Learned estimates of DFT results for materials that may not exist.

As2 Ca1 Cs6 Se13 Ti3 [Cmcm, #63] by ML-r2SCAN+rVV10 and r2SCAN → polaronic binding energy of a conduction electron 60 meV
Cu6 Li1 Pt1 [Fm3̄m, #225] by ML-r²SCAN → minimum reflectance of the dip 55.3 %
Al1 La1 Mg11 [C2/m, #12] by ML-r²SCAN → estimated band gap with SOC 0.00 eV
In1 V6 [Cmcm, #63] by ML-GGA-PBEsol → Fermi-level density of states 1.09 per eV per atom
Cu (001)/TiO₂ (001) (brookite type) interface by ML-r2SCAN+rVV10 → interfacial distance 1.76 Å
barium metaphosphate [P6₃/mcm, #193] by ML-r2SCAN+SOC → spin-splitting energy ΔE (VB) 0.00 meV
Ba1 Bi4 O36 Pb1 Pd1 Si12 Ti1 [P312, #149] by ML-r²SCAN → magnetic moment per atom 0.002 μB/atom
Ba2 Bi1 O1 P1 Sr2 [I4mm, #107] by ML-r2SCAN+rVV10 → elastic constant C44 21.6 GPa
F6 Ru1 Sr1 [C2, #5], 300 K by ML-r²SCAN → frequency at 90% cumulative lattice thermal conductivity 176 cm⁻¹
As1 Ge1 Si1 [Pnma, #62], neutral As vacancy, As-rich by ML-r²SCAN → ΔM_tot 0.91 Bohr magnetons
Ag1 La1 Zr1 [P4/nmm, #129] by ML-r²SCAN → bare intraband plasma frequency ħω_p 3.80 eV
Al1 Si1 Zr4 [P4/mcc, #124] by ML-r²SCAN → interband ε2 at 1 eV 30.6
Co1 F4 Mo1 O1 [P1, #1] by ML-r2SCAN+U and HSE06 → centre of the most intense infrared absorption band 605 cm⁻¹
Ga3 Mg2 Zr1 [P6/mmm, #191] by ML-r²SCAN → interband ε2 at 3 eV 20.1
Nd2 O5 Ti1 [Pnma, #62], Ti-on-Nd antisite by ML-r2SCAN with HSE06 band edges (remark: further charges may be stable; 4f levels left out) → trap depth Ec − Et (0/−1) 0.26 eV
Cr2 Ge6 Mn4 Ni9 [R3m, #160] by ML-r²SCAN → interband ε2 at 0.75 eV 27.2